Estimates for ideal, clean interfaces

With surrogate r2SCAN+rVV10, we obtain for Mg(0001) on ThO2(110) (fluorite structure) (remark: this method failed a lab check: a work of adhesion's change between two substrates) an ideal work of separation of 0.82 J/m2.
Calculations on F-43m SiGe(110) on Pnma GdScO3(001) with surrogate r2SCAN+rVV10 yield an ideal work of separation of 1.99 J/m2.
With surrogate r2SCAN+rVV10, we obtain for P4/mmm MnGa(001) deposited on I4_1/amd NbBO4(110) (remark: this method failed a lab check: work of separation) an ideal work of separation of 2.08 J/m2.
Calculations on C2 Ni5Ge3(100) deposited on F-43m InSb(100) with surrogate r2SCAN+rVV10 (remark: this method failed a lab check: work of separation) yield an ideal work of separation of 2.24 J/m2.
With surrogate r2SCAN+rVV10, we obtain for P2_1/c As2Se3(010) deposited on I-42m Cu2CdSiTe4(110) an ideal work of separation of 0.38 J/m2.
Calculations on Pm-3m Sr3SnO(100) on P-6m2 MoP(10-10) with surrogate r2SCAN+rVV10 yield an ideal work of separation of 2.19 J/m2.
Calculations on I4/mmm In(101) deposited on P6_3/mmc Ru(10-11) with surrogate r2SCAN+rVV10 yield an ideal work of separation of 3.24 J/m2.
Calculations on I4/mcm CuAl2(101) deposited on I4_1md NbAs(103) with surrogate r2SCAN+rVV10 yield an ideal work of separation of 1.86 J/m2.